Estimates for ideal, clean interfaces

Fm-3m PtIn2(111) on Pa-3 CoS2(100)
functional: ML-estimated r2SCAN+rVV10
interface separation energy: 1.01 J m⁻²

Cmcm Fe3Al2Si4(010) on I4/mmm Th2N2Te(103)
functional: ML-estimated r2SCAN+rVV10
remark: this method failed a lab check: work of separation
interface separation energy: 1.71 J m⁻²